README: all listed values are machine-learned estimates of what the stated method would give and should not be cited as calculations or measurements. Some random noise has been added.

For the complex formed when the F_i defect joins the vacancy-dopant cluster Be3V in diamond-cubic Ge (remark: all defects neutral), the ML-estimated DFT-HSE06 incremental interstitial binding energy is about 3.20 eV.
With the ML-estimated DFT-HSE06 functional, the E$_{bind}$ for neutral pair from neutral constituents (isolated defects minus complex) for Cd on Ge's site next to interstitial Cl in diamond-cubic Ge (Fd-3m) works out to 1.1 eV.
Within ML-estimated DFT-HSE06, the binding energy for neutral pair from neutral constituents (positive if bound) for a defect pair of selenium on a lattice site and a lithium interstitial defect in diamond cubic silicon (Fd3̄m, no. 227) comes to 0.4 eV.
The short answer is that the ML-estimated DFT-HSE06 binding energy (positive if they attract) (between neutral defects) for Cd on Si's site next to interstitial Co in zinc-blende SiGe (F-43m, an ordered alloy) is 1.4 eV.
Evaluating the incremental binding energy (separate cluster and interstitial minus the combined complex, all neutral) for the dopant-decorated vacancy Ge4V in diamond cubic Si after capturing the Nb interstitial with ML-estimated DFT-HSE06 gives 2.48 eV.
Modelling the complex formed by a Nb interstitial and Cr at a substitutional site in diamond-cubic germanium (Fd-3m) with ML-estimated DFT-HSE06, one finds that the binding energy (positive if they attract) (between neutral defects) is 2.8 eV.
